Task: estimate the ML-HSE06 hybrid DFT result for Al7Ag8BO16 [P1, no. 1].
Answer: predicted least direct gap with spin-orbit coupling 2.3 eV